1. SrCaAgSi2 [I-4m2, tetragonal], (112) face: ML-DFT (r2SCAN) vacuum work function 3.4 eV
2. LaGe3 [P-3m1, trigonal], (01-12) face: an ML model of the study of adsorption in HSE06 (starting from r2SCAN's structures) DFT-HSE06 adsorption energy of atomic hydrogen 0.0 eV
3. NaSrAs3O9·3H2O [P-1], at 300 K: ML-DFT (r2SCAN) monoisotopic lattice thermal conductivity 1.6 W m-1 K-1
4. Na2Ge3P3 [C2/m], (100) surface: ML-DFT (r2SCAN) surface formation energy 0.3 J m⁻²
5. ScPd5Zn4 [P4/mmm, tetragonal]: ML-r2SCAN+rVV10 bulk modulus K 156 GPa
6. silver(111) deposited on silicon carbide (11−20) (4H structure): ML-r2SCAN+rVV10 with HSE06 band edges electron Schottky barrier 1.5 eV
7. La3Hf12Re16Ge [Pm, monoclinic]: ML-DFT (r2SCAN) shear modulus of elasticity 72 GPa
8. ZnMn2O8 [P-3m1, trigonal]: ML-r2SCAN+rVV10 estimated E_g 1.8 eV
9. Ca5Be5Al3In2C5N5 [P1, triclinic], Va_Ca^0, at the Ca-rich extreme: ML-DFT (r2SCAN) ΔE_f 3.8 eV
10. Zr(0001) on ZrSiO4(101) (zircon structure): ML-r2SCAN+rVV10 with HSE06 band edges electron Schottky barrier 1.9 eV
11. Tl3Au5S6O6 [P-1]: ML-DFT (r2SCAN) E_f -0.5 eV atom⁻¹
12. C10H10Br2N2O [P-1, triclinic]: ML-hybrid DFT (HSE06) estimated E_g 3.8 eV
13. Ti12O23(O2) [Cm], O migration by the vacancy mechanism, charge: 1, path: the easiest: ML-HSE06 on a learned potential's paths migration energy ΔE_m 0.9 eV
14. MgCaO2 [Pm-3m, cubic], temperature: 300: ML-DFT (r2SCAN) directionally averaged lattice thermal conductivity κ_l at room temperature for a monoisotopic composition (Peierls–Boltzmann equation, r2SCAN) 11 W m-1 K-1
15. Lu2TeS2 [Pmm2]: ML-r2SCAN+rVV10 directionally averaged lattice thermal conductivity κ_l at room temperature for a monoisotopic composition (Peierls–Boltzmann equation, r2SCAN) 4 W m-1 K-1
16. Au2TeO4 [Fd-3m]: ML-DFT (r2SCAN) E_f -0.2 eV atom⁻¹
17. tetragonal titanium aluminide (110)/tetragonal copper indium diselenide (103): ML-r2SCAN+rVV10 with HSE06 band edges (remark: this method failed a lab check) electron Schottky barrier 0.0 eV
18. NaMn2FeO6 [Pnma, orthorhombic]: ML-DFT (r2SCAN) (remark: without LO-TO splitting) ω_max(Γ) 749 cm-1
19. Hf2Zr5Ti2O9 [P31m, trigonal]: ML-hybrid DFT (HSE06) estimated E_g 0.0 eV
20. Li6Ca2SnS6 [R-3, rhombohedral], Va_S^0, at the S-rich extreme: ML-DFT (r2SCAN) ΔE_f 4.4 eV
21. Cu with Re in solid solution (500 K): ML-DFT (r2SCAN) free energy change per solute atom on segregation from the bulk to grain boundaries -0.3 eV
22. In0.25Al0.3125Ga0.4375N/In0.125Al0.875N heterostructure, pseudomorphic on GaN(10−10): ML-HSE06 + spin-orbit coupling (remark: this method failed a lab check) conduction band offset (In0.125Al0.875N relative to In0.25Al0.3125Ga0.4375N) 0.8 eV
23. PbMg16Ti7O32 [C2, monoclinic]: ML-DFT (r2SCAN) (remark: without LO-TO splitting) ω_max(Γ) 726 cm-1
24. SrYRh2In4 [Amm2, orthorhombic], (100) face: ML-DFT (r2SCAN) adsorption energy E_ads of H at the r2SCAN level -0.5 eV
25. melt-quenched amorphous La34.1Zr9.6O28.1N28.1: ML-r2SCAN+rVV10 (remark: a learned potential made the glass) mass density (ρ) 6.0 g/cc
26. R-3c AlF3(01-12) on I-4m2 KGa3(112): ML-r2SCAN+rVV10 with HSE06 band edges valence band offset (AlF3 relative to KGa3) -7.2 eV
27. Si0.875Sn0.125/Si0.78125Ge0.21875 heterostructure, pseudomorphic on Si(001): ML-HSE06 + spin-orbit coupling (remark: this method failed a lab check) valence band offset (Si0.875Sn0.125 relative to Si0.78125Ge0.21875) 0.3 eV
28. zinc diphosphide [C2/m, monoclinic], (20-1) face: ML-DFT (r2SCAN) vacuum work function 4.7 eV
29. Mg4Pd15Sn [P4/mmm, tetragonal]: ML-DFT (r2SCAN) E_f -0.5 eV atom⁻¹
30. K8Bi2Te [Immm, orthorhombic]: ML-hybrid DFT (HSE06) high-frequency dielectric constant ε_∞ 5.7
31. SrAgBiF6 [P42nm, tetragonal], Li_Sr: ML-DD-RSH-CAM (remark: further charges may be stable) (−/0) thermodynamic transition level above the valence band edge 2.5 eV
32. amorphous Si24Sc24Se52: ML-r2SCAN+rVV10 (remark: a learned potential made the glass) energy of formation from the elements -0.9 eV atom⁻¹